Predictions of a model fitted to DFT for materials that may not exist (not first-principles results)

crystal, symmetry, method, estimated band gap [eV]
CaB4O7, Pmn21, ML-HSE06 hybrid DFT, 8.89
Ra14Cd7NF45, #64, ML-HSE06 hybrid DFT, 3.41
SrMgGe2, Pnma, ML-HSE06 hybrid DFT, 0.00
AuInMoS4, #2, ML-HSE06 hybrid DFT, 1.26
SrMg2(PO4)2, #147, ML-HSE06 hybrid DFT, 6.67
LaScTeO6, #150, ML-HSE06 hybrid DFT, 5.12
Al3Hg2Ge2Sb5P3, #176, ML-HSE06+D3, 0.05
Tl2PtTe8Se8, P-4b2, ML-HSE06 hybrid DFT, 0.88
AlAs2F, C2, ML-HSE06 hybrid DFT, 1.00
TlAl7Te4Se16, #82, ML-DD-r2SCANH with spin-orbit coupling, 2.10
KOs(PO4)2, R-3, ML-DD-RSH-CAM with spin-orbit coupling, 3.97
SbAsO5, #15, ML-HSE06 hybrid DFT, 3.82
Tl2YInBr6, #119, ML-HSE06 hybrid DFT, 3.38
AgCuZnSnS4, I-4, ML-HSE06 hybrid DFT, 1.36
BaAgSF, #12, ML-HSE06 hybrid DFT, 2.61
KNb2P3O12, #187, ML-HSE06 hybrid DFT, 1.13